# Predictions of a model fitted to DFT for known or invented materials

## Pt3Sn(111)/CuAlO2(01−12) (delafossite structure) stack
ML-r2SCAN+rVV10 with HSE06 band edges results
n-type barrier height: 2.01 eV